Estimates for ideal, clean interfaces

Ta2Ni(211) grown on calcium molybdate (112) | ML-estimated r²SCAN+rVV10 (remark: this method failed a lab check: work of separation) | work of separation 2.1 J/m²
cobalt monosilicide (110) grown on Ni5Ge3(100) | ML-estimated r²SCAN+rVV10 | work of separation 3.56 J/m²
Pm-3m TiRe(100) on Pm-3m NiAl(110) | ML-estimated r²SCAN+rVV10 | work of separation 4.21 J/m²
RbLaO2(0001) grown on rhombohedral molybdenum disulfide (0001) | ML-estimated r²SCAN+rVV10 | work of separation 0.29 J/m²
tungsten diboride (0001) grown on strontium(10-11) | ML-estimated r²SCAN+rVV10 | work of separation 2.41 J/m²
dititanium nitride (110) grown on Zr3AlN(001) | ML-estimated r²SCAN+rVV10 | work of separation 3.53 J/m²
gallium(111) grown on dysprosium oxytelluride (101) | ML-estimated r²SCAN+rVV10 (remark: this method failed a lab check: work of separation) | work of separation 1.06 J/m²
nickel arsenide (10-11) grown on gold(III) oxide (010) | ML-estimated r²SCAN+rVV10 (remark: this method failed a lab check: work of separation) | work of separation 2.59 J/m²
copper niobium sulfide (110) grown on TmNiSb(110) | ML-estimated r²SCAN+rVV10 | work of separation 1.43 J/m²
P6/mmm NbAu2(10-10) on Fd-3m C(110) | ML-estimated r²SCAN+rVV10 (remark: this method failed a lab check: work of separation) | work of separation 5.11 J/m²
La(001) on OsB2(110) (ruthenium diboride structure) | ML-estimated r²SCAN+rVV10 (remark: this method has passed no lab check, and failed one on pairs that react) | work of separation 2.9 J/m²
chromium(110)/potassium magnesium fluoride (110) interface | ML-estimated r²SCAN+rVV10 (remark: this method failed a lab check: a work of adhesion's change between two substrates) | work of separation 0.83 J/m²